Estimates for ideal, clean interfaces

{"compound": "TiAl(101) on AlPO4(10−12) (berlinite structure)", "method": "ML-predicted r2SCAN+rVV10", "remark": "this method failed a lab check: a work of adhesion's change between two substrates", "work of separation [J/m²]": 1.2}
{"compound": "R-3c TeO3(11-20) on Fddd RuGa2(001)", "method": "ML-predicted r2SCAN+rVV10", "work of separation [J/m²]": 3.4}
{"compound": "cubic Rh (111)/orthorhombic BaI2 (100) junction", "method": "ML-predicted r2SCAN+rVV10", "remark": "this method failed a lab check: work of separation", "work of separation [J/m²]": 0.9}
{"compound": "Tl(0001) on YAlO3(010) (orthorhombic perovskite structure)", "method": "ML-predicted r2SCAN+rVV10", "remark": "this method failed a lab check: a work of adhesion's change between two substrates", "work of separation [J/m²]": 1.1}
{"compound": "Fd-3m LuIr2(111) on Fd-3m TiW(100) [bcc (100)]", "method": "ML-predicted r2SCAN+rVV10", "work of separation [J/m²]": 5.1}
{"compound": "hexagonal Ti2AlC (0001)/monoclinic ZnV2O6 (10-1) junction", "method": "ML-predicted r2SCAN+rVV10", "remark": "this method failed a lab check: work of separation", "work of separation [J/m²]": 4.4}
{"compound": "monoclinic Y2SiO5 (11-1)/monoclinic Te2O5 (100) junction", "method": "ML-predicted r2SCAN+rVV10", "work of separation [J/m²]": 1.5}
{"compound": "Fd-3m NdMg2(111) on Pnnm OsP2(010)", "method": "ML-predicted r2SCAN+rVV10", "remark": "this method failed a lab check: work of separation", "work of separation [J/m²]": 3}